Estimates for ideal, clean interfaces

## A15 Nb3Au (100) grown on orthorhombic Sb2S3 (100)
ML-estimated r²SCAN+rVV10 results
remark: this method failed a lab check: work of separation
work of separation: 2.8 J/m²

## cubic NbC (100) grown on full-Heusler Co2FeAl (110)
ML-estimated r²SCAN+rVV10 results
work of separation: 2.8 J/m²

## tetragonal CuAu (001) grown on orthorhombic CoAsS (010)
ML-estimated r²SCAN+rVV10 results
remark: this method failed a lab check: work of separation
work of separation: 2.1 J/m²

## P6/mmm VB2(10-12) on R-3m RbTbS2(10-14)
ML-estimated r²SCAN+rVV10 results
remark: this method failed a lab check: work of separation
work of separation: 1.5 J/m²

## Fd-3m LaRu2(100) on F-43m GaAs(100)
ML-estimated r²SCAN+rVV10 results
remark: this method failed a lab check: work of separation
work of separation: 3.5 J/m²

## P6/mmm ZrB2(10-11) on Pm-3m NiAl(110)
ML-estimated r²SCAN+rVV10 results
work of separation: 3.4 J/m²

## hexagonal GaN (10-10) grown on trigonal BaSb2O6 (10-11)
ML-estimated r²SCAN+rVV10 results
work of separation: 2 J/m²

## tetragonal CoPt (101) grown on monoclinic LaNbO4 (22-1)
ML-estimated r²SCAN+rVV10 results
remark: this method failed a lab check: work of separation
work of separation: 1.1 J/m²

## sulvanite-type Cu3VSe4 (110) grown on hexagonal MoS2 (0001)
ML-estimated r²SCAN+rVV10 results
work of separation: 0.4 J/m²

## full-Heusler Co2MnSn (100) grown on orthorhombic SrSnO3 (010)
ML-estimated r²SCAN+rVV10 results
remark: this method failed a lab check: work of separation
work of separation: 2.8 J/m²

## cubic Cu3VS4 (100) grown on chalcopyrite CaGeN2 (001)
ML-estimated r²SCAN+rVV10 results
work of separation: 1.2 J/m²

## orthorhombic Ag2O3 (010) grown on monoclinic Cu2GeS3 (010)
ML-estimated r²SCAN+rVV10 results
work of separation: 2.7 J/m²